Approximate values: calculated results with some random noise added.

The approximate r²SCAN+rVV10 with HSE06 band edges CBO (LaAsTe − CaS) for Pnma LaAsTe(001) on Fm-3m CaS(100) is -1.08 eV.
For reference, the approximate hybrid DFT (HSE06) Eb (neutral pair from neutral constituents, energy cost of separating the pair) for a Hf–Hf defect pair (HfGe–HfGe) in alpha-quartz GeO2 is 0.24 eV.
We consider Ta interstitial migration in hexagonal La2O3 (q = +5), for which the approximate hybrid DFT (HSE06) migration barrier within the (0 0 1) plane is 1.9 eV.
Approximate hybrid DFT (HSE06) | a N–Al defect pair (NO–AlHf) in baddeleyite-type HfO2 | Eb (Al_Hf^{-} + N_O^{-} -> (Al_Hf-N_O)^{2-}, energy cost of separating the pair) | about -0.1 eV
For a system consisting of a N–Mg defect pair (NO–MgHf) in monoclinic HfO2 (P21/c, no. 14) (remark: the host may rearrange around N_O(+3)), the approximate DFT (r2SCAN) Eb (Mg_Hf^{2-} + N_O^{3+} -> (Mg_Hf-N_O)^{+}, energy cost of separating the pair) is 2.76 eV.
